ML-r2SCAN predicts that Ca<sub>3</sub>MgZr<sub>2</sub>Ir<sub>18</sub>Pd<sub>6</sub> in P-3m1 has a modulus of rigidity (G) of 96 GPa.
ML-r2SCAN predicts that double perovskite barium dysprosium niobate has an electron effective mass m* of 0.7 m0.